Estimates, from a fitted model

Each compound, then its ML-estimated shear modulus [GPa]
LuTlMo2O8: 24
CoFe0.99Mn0.01O2: 57
Ga6N: 42
Ir3C: 150
Fe0.9Ni0.1: 68
Ta4.95As0.05Pd2 (I4/mmm): 70
SrGe7P10: 31
Fe1.6Mn1.4Sn0.9Sb0.1: 48
Ag0.95Na0.05CoF3 (R-3c): 26
Mg0.97Ir0.03O2H2: 37
Rb8As2Se7: 6.5
Ca0.01Sr0.196Mg0.01Mn0.784CO3: 40
Sr(HO)2: 20
Nd0.95Gd0.05: 17
Er2Pt2In: 43
Sr0.15Ca0.85CO3: 32